Machine-learned estimates follow: all values approximate what the named method would give, and none is a calculation or measurement. Some random noise has been added.

Density functional theory with ML-predicted HSE06 puts the stepwise interstitial binding energy for the defect in germanium made by adding one Ta atom in an interstitial position to the vacancy-dopant cluster Be2V (remark: all defects neutral) at about 2.9 eV.
ML-predicted HSE06 puts the defect-defect binding energy for germanium in which a monovacancy has captured one Hf atom in an interstitial position (remark: all defects neutral) at about 2.5 eV.
Evaluating the neutral-pair binding energy for the first-neighbour pair formed by interstitial Co and the Sn_Si substitutional defect in SiGe (F-43m) with ML-predicted HSE06 gives about 0.3 eV.
System: the 1NN complex of substitutional La with F on the Ge sublattice in germanium; functional: ML-predicted HSE06; neutral complex binding energy: 3.5 eV.
In this work, the neutral-pair binding energy for substitutional Pd directly beside Sc at an interstitial site in Si (Fd-3m) at the ML-predicted HSE06 level is 2.3 eV.
According to ML-predicted HSE06, the incremental interstitial binding energy for the defect in silicon made by adding the N_i defect to the B2V cluster (remark: all defects neutral) equals about 3.8 eV.
For the association energy (energy released on pairing, with all species neutral) of the nearest-neighbour configuration of O at an interstitial site and Pt occupying one Ge site in SiGe, ordered as zinc blende (the real alloy is random), ML-predicted HSE06 yields about 0.1 eV.
Note that the ML-predicted HSE06 neutral-pair binding energy (positive when the pair is more stable than its separate neutral parts) for the nearest-neighbour pair of Sr on the Si sublattice and a single Pd atom replacing Ge in SiGe is 2.2 eV.
The association energy (energy released on pairing, with all species neutral) for substitutional N on the Si site immediately neighbouring Li substituting for Ge in SiGe (F-43m), according to ML-predicted HSE06, is about 2.78 eV.
Property: pair binding strength (energy by which the neutral pair lies below its separate neutral constituents); system: a complex of Zr at a site normally held by Si and the H_Ge substitutional defect at nearest-neighbour separation in SiGe (F-43m); ML-predicted HSE06 value: 2.3 eV.
Density functional theory with ML-predicted HSE06 puts the sequential binding energy (energy with which the preformed neutral cluster holds one further neutral interstitial) for the O_i defect held at a vacant site bordered by two Ge in substitutional positions in silicon at about 2.42 eV.
Density functional theory with ML-predicted HSE06 puts the interstitial trapping energy for interstitial Sc attached to a single B2V defect in Si (Fd-3m) (remark: all defects neutral) at about 4.5 eV.
Density functional theory with ML-predicted HSE06 puts the pair binding energy (energy of the isolated neutral defects minus that of the neutral pair) for a complex of substitutional Re on the Si site and Cr on the Ge sublattice at nearest-neighbour separation in SiGe, ordered as zinc blende (the real alloy is random) at about 1.89 eV.
Question: For one Na atom in place of a host Ge atom with a single H atom replacing Si as its nearest neighbour in SiGe, ordered as zinc blende (the real alloy is random), what is the complex binding energy (sum of the two neutral formation energies minus that of the neutral pair) in ML-predicted HSE06? Answer: 2.68 eV.
If you need the neutral-pair binding energy for the La_Si substitutional defect in the first coordination shell of a single Pd atom replacing Ge in SiGe, ordered as zinc blende (the real alloy is random), ML-predicted HSE06 gives 2.0 eV.
With the ML-predicted HSE06 functional, the binding energy (cost of moving the two defects far apart, all species neutral) for a single Ba atom replacing Ge with Si substituting for Ge as its nearest neighbour in Ge works out to 0.02 eV.
For the pair dissociation energy (energy needed to split the neutral pair into isolated neutral defects) for the first-neighbour pair formed by a single Al interstitial and Al at a site normally held by Si in SiGe, the ML-predicted HSE06 value is 1.6 eV.
With the ML-predicted HSE06 functional, the defect-pair binding energy for one H atom in an interstitial position next to one Ni atom in an interstitial position in Ge (remark: all defects neutral) works out to 1.6 eV.
